Surrogate-model predictions

monoclinic ZrO2, Nb(i) diffusion, singly positive | ML-predicted DFT (r2SCAN) | migration barrier 2.64 eV
Al2O3 (R-3c), As migration by the vacancy mechanism, corundum, on O's site, paired with a vacancy of O, charge -1 | ML-DFT (r2SCAN) | migration barrier 4.79 eV
4H-SiC (P63mc), interstitial C next to interstitial Cu | estimated hybrid DFT (HSE06) | complex binding energy (> 0 is attractive) for C(i)^+2 + Cu(i)^+1 ⇌ (C(i)-Cu(i))^+3 -0.56 eV
Si (Fd-3m), Ru migration by the interstitial mechanism, diamond-cubic, charge +2 | surrogate DFT (r2SCAN) | migration barrier 1.27 eV
baddeleyite-type HfO2, F(i)-Fe(i) complex | estimated hybrid DFT (HSE06) (remark: shallow levels aren't counted) | (-1/0) acceptor level above the valence band 3.86 eV
GaN, F(N)-Hf(Ga) complex | estimated hybrid DFT (HSE06) | complex binding energy (> 0 is attractive) for F(N)^0 + Hf(Ga)^+1 ⇌ (F(N)-Hf(Ga))^+1 0.52 eV
monoclinic Ga2O3, Zn(Ga)-F(i) complex | ML-hybrid DFT (HSE06) | complex binding energy (> 0 is attractive) for Zn(Ga)^+1 + F(i)^0 ⇌ (Zn(Ga)-F(i))^+1 0.51 eV